Estimates for ideal, clean interfaces

At the ML-estimated r²SCAN+rVV10 level, the tetragonal tungsten disilicide (110)/trigonal AgScSe₂(0001) interface (remark: this method failed a lab check: work of separation) shows an interface separation energy of 1.41 J/m².

At the ML-estimated r²SCAN+rVV10 level, the face-centered cubic gold(110)/hexagonal LaGa₂(101̄1) interface shows an interface separation energy of 2.59 J/m².

According to ML-estimated r²SCAN+rVV10, the trigonal IrGe₄(0001)/hexagonal molybdenum ditelluride (0001) interface (remark: this method failed a lab check: work of separation) has an interface separation energy of 0.77 J/m².

According to ML-estimated r²SCAN+rVV10, Fm-3m Ac(110) on R-3m Ba3As2O8(01-12) (remark: this method failed a lab check: work of separation) has an interface separation energy of 1.14 J/m².

According to ML-estimated r²SCAN+rVV10, the trigonal BaMg₂As₂(101̄1)/rhombohedral sodium lutetium sulfide (101̄4) interface has an interface separation energy of 0.55 J/m².

At the ML-estimated r²SCAN+rVV10 level, the interface between nickel(111) and lithium phosphate (110) (lithiophosphate structure) (remark: this method failed a lab check: a work of adhesion's change between two substrates) shows a work of interfacial separation per unit area of 0.65 J/m².

At the ML-estimated r²SCAN+rVV10 level, the cubic indium phosphide (110)/tetragonal thorium oxysulfide (001) interface shows an interface separation energy of 0.65 J/m².

According to ML-estimated r²SCAN+rVV10, the cubic LaRu₂(110)/hexagonal LaCu₂(0001) interface has an interface separation energy of 3.36 J/m².

At the ML-estimated r²SCAN+rVV10 level, P-3m1 Zr5Te6(10-11) on I-4 ZnAl2Te4(100) (remark: this method failed a lab check: work of separation) shows an interface separation energy of 0.62 J/m².

At the ML-estimated r²SCAN+rVV10 level, Cc Ga2Se3(010) on I-42d CuGaSe2(110) shows an interface separation energy of 1.11 J/m².

According to ML-estimated r²SCAN+rVV10, the tetragonal Rb₂HgO₂(101)/tetragonal bismuth oxybromide (001) interface has an interface separation energy of 0.21 J/m².

At the ML-estimated r²SCAN+rVV10 level, P63/mmc RhTe(10-11) on P4/nmm HfSiS(001) shows an interface separation energy of 0.85 J/m².

At the ML-estimated r²SCAN+rVV10 level, Fm-3m InTe(100) on P6/mmm BaAg5(10-10) shows an interface separation energy of 1.29 J/m².

According to ML-estimated r²SCAN+rVV10, the B2 NdHg(100)/orthorhombic Ge₂ON₂(110) interface (remark: this method failed a lab check: work of separation) has an interface separation energy of 3.32 J/m².

At the ML-estimated r²SCAN+rVV10 level, the m-LaVO₄(011)/monoclinic indium germanate (010) interface shows an interface separation energy of 1.24 J/m².

According to ML-estimated r²SCAN+rVV10, the interface between Pt₃Sn(111) and hafnium germanate (001) (scheelite structure) (remark: this method failed a lab check: a work of adhesion's change between two substrates) has a work of interfacial separation per unit area of 0.81 J/m².